rhombohedral thulium magnesium chromium silicide Tm12Mg15Cr4Si3 (space group R3m, no. 160) / ML-DFT-r2SCAN / sunlight absorbed by an opaque piece: 37 %
tetragonal ordered Ta0.8Nb0.2Ag (space group P4/mmm, no. 123) / ML-DFT-r2SCAN / sunlight absorbed by an opaque piece: 35 %
orthorhombic V2Cu3Ir3 intermetallic (space group Pmc21, no. 26) / ML-DFT-r2SCAN / sunlight absorbed by an opaque piece: 37 %
Sr2Ni3AgGe4 (space group P-4m2) / ML-DFT-r2SCAN / sunlight absorbed by an opaque piece: 37 %
tetragonal lanthanum magnesium nickel antimonide La2MgNi3Sb4 (space group P-4m2, no. 115) / ML-DFT-r2SCAN / sunlight absorbed by an opaque piece: 49 %
K2Sc6Zn3Sb11 (space group P-4m2) / ML-DFT-r2SCAN / sunlight absorbed by an opaque piece: 51 %
Sc2MnRh3 (space group Cmmm) / ML-DFT-r2SCAN / sunlight absorbed by an opaque piece: 43 %
MgCu6Ga4 (space group P-6m2) / ML-DFT-r2SCAN / sunlight absorbed by an opaque piece: 25 %
tetragonal LaAu4Al3 intermetallic (space group P4/mmm, no. 123) / ML-DFT-r2SCAN / sunlight absorbed by an opaque piece: 32 %
tetragonal PrCu2Al2 intermetallic (space group P4/nmm, no. 129) / ML-DFT-r2SCAN / sunlight absorbed by an opaque piece: 38 %
rhombohedral La2AuCu2Al7 intermetallic (space group R-3m, no. 166) / ML-DFT-r2SCAN / sunlight absorbed by an opaque piece: 39 %
orthorhombic Ir3Ag2Ga4 intermetallic (space group Pnn2, no. 34) / ML-DFT-r2SCAN / sunlight absorbed by an opaque piece: 44 %
cubic MoMn5 intermetallic (space group F-43m, no. 216) / ML-DFT-r2SCAN / sunlight absorbed by an opaque piece: 37 %
hexagonal lanthanum ruthenium boride LaRu2B6 (space group P6/mmm, no. 191) / ML-DFT-r2SCAN / sunlight absorbed by an opaque piece: 47 %
tetragonal Y3Sc3Zn2 intermetallic (space group P42, no. 77) / ML-DFT-r2SCAN / sunlight absorbed by an opaque piece: 44 %
tetragonal strontium lanthanum telluride Sr2LaTe3 (space group I4/mmm, no. 139) / ML-DFT-r2SCAN / sunlight absorbed by an opaque piece: 73 %